These calculated values have been blurred a little, so none is exact

approximate HSE06 gives the Hf_Si-N_O pair in α-quartz SiO2 a ε(+1/0) above the valence band maximum of 1.52 eV.

approximate HSE06 predicts that C atom at an interstitial site, q = +2 in AlN (wurtzite) has a diffusion barrier (within the (0 0 1) plane) of 1.84 eV.